Learned estimates of DFT results for known or invented materials

Compound & Space group & Functional & Elastic constant C$_{13}$ [GPa] \\
\hline
LiTaCu2GePd2 & I-4m2 & ML-r2SCAN & 130 \\
Sc$_4$ZnPt$_3$ & P4/mmm & ML-r2SCAN & 104 \\